Estimates from a network trained on simulations for materials that may not exist (not first-principles results):

Task: estimate the ML-r²SCAN+rVV10 with HSE06 band edges result for Ir(001)/PbWO4(101).
Answer: ΦBn 2.37 eV

Q: What does ML-r²SCAN+rVV10 with HSE06 band edges give for Mg(0001)/CaF2(110)?
A: The ΦBn is 2.69 eV.

Q: What does ML-r²SCAN+rVV10 with HSE06 band edges give for Cu(001)/ZnAl2O4(001)?
A: The ΦBn is 2.42 eV.

Task: estimate the ML-r²SCAN+rVV10 with HSE06 band edges result for Fe(110)/LaAlO3(10−10).
Answer: ΦBn 1.67 eV

Q: What does ML-r²SCAN+rVV10 with HSE06 band edges give for Bi(0001)/LiYF4(101)?
A: The ΦBn is 4.20 eV.

Task: estimate the ML-r²SCAN+rVV10 with HSE06 band edges result for Sn(100)/Li3PO4(010).
Answer: ΦBn 4.56 eV

Task: estimate the ML-r²SCAN+rVV10 with HSE06 band edges result for Li(110)/MgTiO3(0001).
Answer: ΦBn 0.50 eV

Q: What does ML-r²SCAN+rVV10 with HSE06 band edges give for Ba(110)/MgO(110)?
A: The ΦBn is 2.16 eV.

Q: What does ML-r²SCAN+rVV10 with HSE06 band edges give for Cd(0001)/YPO4(100)?
A: The ΦBn is 3.16 eV.

Task: estimate the ML-r²SCAN+rVV10 with HSE06 band edges result for Mo(110)/ZnO(11−20).
Answer: ΦBn -0.22 eV

Task: estimate the ML-r²SCAN+rVV10 with HSE06 band edges result for Be(0001) on Ga2O3(100) (β-gallia structure).
Answer: ΦBn 0.46 eV

Task: estimate the ML-r²SCAN+rVV10 with HSE06 band edges result for V(110)/NaTaO3(001).
Answer: ΦBn 0.03 eV